Machine-learning estimates, not calculations

[ML-estimated r2SCAN+rVV10] WN (10-12) (P-6m2) on top of Ba2PbO4 (001) (I4/mmm) (remark: this method failed a lab check: work of separation): separation work = 2.3 J/m2
[ML-estimated r2SCAN+rVV10] Fd-3m TiW(100) [bcc (100)] on Pbam Pb3O4(100) (remark: this method failed a lab check: work of separation): separation work = 3.77 J/m2
[ML-estimated r2SCAN+rVV10] LiGa (111) (Fd-3m) on top of K (111) (Im-3m): separation work = 0.53 J/m2
[ML-estimated r2SCAN+rVV10] LaZn (100) (Pm-3m) on top of Mo2N (001) (I41/amd): separation work = 3 J/m2
[ML-estimated r2SCAN+rVV10] MoO2 (100) (P21/c) on top of Ta2Ni (211) (I4/mcm): separation work = 3.34 J/m2
[ML-estimated r2SCAN+rVV10] LaCu2 (10-11) (P6/mmm) on top of Bi2Se3 (0001) (R-3m) (remark: this method failed a lab check: work of separation): separation work = 1.39 J/m2
[ML-estimated r2SCAN+rVV10] Pm-3m VRh3(110) on Pm-3m NbRh3(111): separation work = 4.53 J/m2
[ML-estimated r2SCAN+rVV10] LaSe (100) (Fm-3m) on top of Ta (100) (Im-3m): separation work = 1.83 J/m2
[ML-estimated r2SCAN+rVV10] Fe (110) in contact with NbC (110) (remark: this method has passed no lab check, and failed one on pairs that react): ideal work of separation (W_sep) = 4.53 J/m2
[ML-estimated r2SCAN+rVV10] W (110) (Im-3m) on top of ZrNi3 (10-10) (P63/mmc): separation work = 5.12 J/m2
[ML-estimated r2SCAN+rVV10] PbCl2 (100) (Pnma) on top of GeTe (100) (Fm-3m): separation work = 0.27 J/m2
[ML-estimated r2SCAN+rVV10] CoPt (001) (P4/mmm) on top of Ti2O (01-11) (P-3m1): separation work = 4.14 J/m2
[ML-estimated r2SCAN+rVV10] W5Si3 (101) (I4/mcm) on top of ZrH2 (101) (I4/mmm): separation work = 2.84 J/m2
[ML-estimated r2SCAN+rVV10] Ti5Te4 (100) (I4/m) on top of CoSi2 (110) (Fm-3m): separation work = 1.24 J/m2
[ML-estimated r2SCAN+rVV10] Ti3B4 (001) (Immm) on top of ThRh3 (100) (Pm-3m): separation work = 5.36 J/m2
[ML-estimated r2SCAN+rVV10] Pm-3m CuAu3(110) on Fd-3m LuRh2(100): separation work = 3.67 J/m2